Surrogate-model predictions (not calculations)

Crystal	Functional	Remark	Static dielectric constant
amorphous TaSiMgScON (20 at.% Ta, 6.3 at.% Si, 5.3 at.% Mg, 3.5 at.% Sc, 48.7 at.% O and 16.2 at.% N)	ML-r²SCAN	a learned potential made the glass	17
amorphous Ge–Si–Te (13 at.% Ge, 69 at.% Si and 18 at.% Te)	ML-r²SCAN	a learned potential made the glass	15
amorphous aluminum zirconium oxide (Zr/(Al+Zr) = 0.08)	ML-r²SCAN	a learned potential made the glass	10
amorphous zinc zirconium gallium indium oxide (Zr/(Zn+Zr+Ga+In) = 0.32, Ga/(Zn+Zr+Ga+In) = 0.17, In/(Zn+Zr+Ga+In) = 0.05)	ML-r²SCAN	a learned potential made the glass	17
amorphous phosphorus lanthanum oxide (La/(P+La) = 0.25)	ML-r²SCAN	a learned potential made the glass	8
amorphous Ta73Hf27 oxynitride with 11% N	ML-r²SCAN	a learned potential made the glass	20
amorphous IGTO (In:Sn:Ga = 54:36:10)	ML-r²SCAN	a learned potential made the glass	15
amorphous titanium zirconium hafnium oxide (Ti0.4Zr0.36Hf0.24O2)	ML-r²SCAN	a learned potential made the glass	24
amorphous Ga57Sn22In21 oxide	ML-r²SCAN	a learned potential made the glass	13
amorphous Y43Si41B16 oxynitride with 65% N	ML-r²SCAN	a learned potential made the glass	14
amorphous Zn–Nb (74 at.% Zn and 26 at.% Nb, mass density 2.442 g cm⁻³)	ML-r²SCAN	a learned potential made the glass	18
amorphous indium tin gallium aluminum oxide (Sn/(In+Sn+Ga+Al) = 0.32, Ga/(In+Sn+Ga+Al) = 0.17, Al/(In+Sn+Ga+Al) = 0.09)	ML-r²SCAN	a learned potential made the glass	14
amorphous HfScSiON (32.9 at.% Hf, 3 at.% Sc, 1.1 at.% Si, 44.1 at.% O and 18.9 at.% N)	ML-r²SCAN	a learned potential made the glass	22
amorphous strontium lanthanum oxide (La/(Sr+La) = 0.41)	ML-r²SCAN	a learned potential made the glass	18
amorphous Ta66Y26Si8 oxide	ML-r²SCAN	a learned potential made the glass	17
amorphous Ge–As–Te–Se (53 at.% Ge, 13 at.% As, 28 at.% Te and 6 at.% Se)	ML-r²SCAN	a learned potential made the glass	26
amorphous As72Ga28 oxynitride with 38% N	ML-r²SCAN	a learned potential made the glass	12
amorphous scandium hafnium zinc oxide (Hf/(Sc+Hf+Zn) = 0.2, Zn/(Sc+Hf+Zn) = 0.09)	ML-r²SCAN	a learned potential made the glass	20
amorphous tungsten hafnium gallium oxide (Hf/(W+Hf+Ga) = 0.19, Ga/(W+Hf+Ga) = 0.07)	ML-r²SCAN	a learned potential made the glass	10
amorphous hafnium sodium oxide (Na/(Hf+Na) = 0.11)	ML-r²SCAN	a learned potential made the glass	18
amorphous silicon calcium aluminum oxide (Ca/(Si+Ca+Al) = 0.37, Al/(Si+Ca+Al) = 0.13)	ML-r²SCAN	a learned potential made the glass	8
amorphous Zr–S (24 at.% Zr and 76 at.% S)	ML-r²SCAN	a learned potential made the glass	14
amorphous Si59Li28B13 oxide	ML-r²SCAN	a learned potential made the glass	5.0
amorphous Al60Sr32Ge8 oxide	ML-r²SCAN	a learned potential made the glass	10